Properties predicted by machine learning for known or invented materials:

| Crystal | Space group | Functional | Result |
|---|---|---|---|
| SrBi₂O(BO₃)₂ | P6₃/m | ML-r²SCAN shifted to the HSE06 gap with spin–orbit coupling | V-number 15 |
| Cs₄Rb₂Re₃Cl₁₈ | Fm3̄m | ML-r²SCAN+rVV10 shifted to the HSE06 gap | predicted offset of the absorption onset above the band gap 0.36 eV |